These calculated values have been blurred a little, so none is exact

crystalline InGaZnO4, with Ga and Zn ordered in rows, nearest-neighbour pair of the Sn_Ga substitutional defect and a single W atom replacing In
functional: approximate HSE06
remark: Sn_Ga–W_In(+2) can rearrange into a lower defect
binding energy (positive if they attract) (Sn_Ga(+1) + W_In(+1) → Sn_Ga–W_In(+2)): -0.15 eV

bixbyite In2O3 (Ia-3), single Zr atom replacing In as a nearest neighbour of a single N atom replacing O
functional: approximate HSE06
binding energy of the pair in charge state 0: 0.37 eV

m-HfO2, single Y atom replacing Hf paired with the Lu-on-Hf substitution at nearest-neighbour distance
functional: approximate HSE06
remark: the host may rearrange around Lu_Hf–Y_Hf(+1)
transition level above valence band (+1/0): 0.24 eV

hexagonal La2O3, nearest-neighbour pair of interstitial H and a vacant O site
functional: approximate HSE06
remark: the atom fills the vacancy
transition level for +3/+1 relative to the VBM: 1.44 eV

hcp Co, Ag_Co-V_Co pair
functional: approximate r2SCAN
diffusion barrier (within the (0 0 1) plane): 1.27 eV

monoclinic ZrO2 (P21/c), Ga_Zr substitutional defect immediately neighbouring the O monovacancy
functional: approximate HSE06
binding energy (positive if they attract) (Ga_Zr(-1) + v_O(0) → Ga_Zr–v_O(-1)): 1.19 eV

w-AlN, C_N-Sc_Al pair
functional: approximate HSE06
binding energy (positive if they attract) (C_N(0) + Sc_Al(0) → C_N–Sc_Al(0)): 0.54 eV

HfZrO4 (Pc), Ta_Hf-V_Hf pair, an ordered alloy
functional: approximate HSE06
remark: Ta_Hf–v_Hf(-4) may not be converged; v_Hf can rearrange into a lower defect
binding energy (positive if they attract) (Ta_Hf(0) + v_Hf(-4) → Ta_Hf–v_Hf(-4)): 0.11 eV

diamond cubic Si (Fd-3m), B_Si-Cu_i complex
functional: approximate HSE06
binding energy evaluated at the conduction band's bottom: 0.33 eV

β-Si3N4, interstitial H atom with one Ti atom in place of a host Si atom as its nearest neighbour
functional: approximate HSE06
transition level for -1/-2 relative to the VBM: 4.56 eV

bcc Nb, Re on the Nb site paired with a Nb vacancy
functional: approximate r2SCAN
energy barrier for diffusion (excluding formation) (in all three dimensions): 2.02 eV

Ti (P63/mmc), Ru_Ti-V_Ti pair, hcp
functional: approximate r2SCAN
migration barrier (in all three dimensions): 1.27 eV

GeO2, vacancy-mediated F_O (V_O partner) with charge +1, rutile
functional: approximate r2SCAN
migration energy (in all three dimensions): 3.75 eV

wurtzite GaN, C replacing a N atom next to F on the N site
functional: approximate HSE06
binding energy associated with C_N(-1) + F_N(+2) → C_N–F_N(+1): 1.04 eV

β-Ga2O3, nearest-neighbor pair of zinc substituting for gallium and substitutional silicon on the gallium sublattice
functional: approximate HSE06
energy lowering upon pairing, Si_Ga(+1) + Zn_Ga(-1) → Si_Ga–Zn_Ga(0): 0.54 eV

GaAs (F-43m), interstitial Ge diffusion, zinc-blende, charge 0
functional: approximate r2SCAN
activation energy for migration (in all three dimensions): 1.04 eV

4H-SiC, P_Si-C_i complex
functional: approximate HSE06
E(0/-1) − E_VBM: 2.26 eV

rhombohedral LaAlO3 (R-3c), F substituting for O and Hf occupying one Al site on neighbouring sites
functional: approximate HSE06
binding energy, neutral complex from neutral partners: -0.48 eV

zinc-blende ZnSe, empty Se lattice site directly beside Li substituting for Zn
functional: approximate HSE06
+1/-1 level, VBM-referenced: 1.44 eV

α-Al2O3, C on the O sublattice with a single C atom replacing Al as its nearest neighbour
functional: approximate HSE06
remark: the host may rearrange around C_Al–C_O(+7); C_Al–C_O(+7) may not be converged; C_O(+6) may not be converged; a level of C_Al–C_O may be missing
binding energy at E_F = the valence band's top: 0.14 eV

zinc-blende CdTe, vacancy on the Te sublattice in the first coordination shell of the Ag-on-Cd substitution
functional: approximate HSE06
charge-neutral pair binding energy: 0.83 eV

sinoite (Si2N2O), first-neighbour pair formed by the B-on-Si substitution and the C_N substitutional defect
functional: approximate HSE06
remark: B_Si–C_N(+2) has rearranged away from the named sites; the host may rearrange around B_Si–C_N(+2); B_Si–C_N can rearrange into a lower defect
thermodynamic +2/0 level above the valence band: 0.86 eV

Mo (Im-3m), vacancy-assisted Zr on Mo sites (with V_Mo), bcc
functional: approximate r2SCAN
rate-limiting migration barrier (in all three dimensions): 1.65 eV

zircon-type ZrSiO4, first-neighbour pair formed by an extra H atom between lattice sites and F substituting for O
functional: approximate HSE06
distance of the +2/0 level below the conduction band: 2.88 eV

diamond-cubic Ge (Fd-3m), vacant germanium site next to a fluorine atom at an interstitial site
functional: approximate HSE06
charge transition level (-2/-3) below the conduction band minimum: 0.51 eV

cubic InP (F-43m), one Se atom in place of a host P atom directly beside O substituting for P
functional: approximate HSE06
complex binding energy with E_F at mid-gap: -0.25 eV

zinc-blende GaSb, Ga vacancy and the Zn_Ga substitutional defect side by side
functional: approximate HSE06
remark: the host may rearrange around Zn_Ga–v_Ga(0)
0/-2 charge-state transition energy above the VBM: 0.33 eV

BN (F-43m), nearest-neighbor pair of a vacant N site and a C_B substitution
functional: approximate HSE06
remark: C_B–v_N(-2) can rearrange into a lower defect; the host may rearrange around C_B–v_N(-2); C_B–v_N can rearrange into a lower defect
transition level above valence band (0/-2): 4.63 eV

SnO2 (P42/mnm), C(O) diffusing via V(O) [0], rutile, unpaired electrons: 2
functional: approximate r2SCAN
remark: At the lowest form or the saddle a carrier is only weakly bound, and spreads over much of the supercell
migration energy (along [0 0 1]): 3 eV

2H-WSe2, nearest-neighbor pair of a vacant W site and a Mo atom occupying a W site
functional: approximate HSE06
pair binding energy at total charge -1: -0.01 eV

diamond, P_C-H_i complex
functional: approximate HSE06
location of ε(+1/0) above the valence band edge: 2.12 eV

alpha-quartz SiO2 (P3221), complex of As in place of one Si atom and an As_Si substitution
functional: approximate HSE06
remark: the host may rearrange around As_Si–As_Si(0); the host may rearrange around As_Si–As_Si(-2)
0/-2 thermodynamic level below the CBM: 3 eV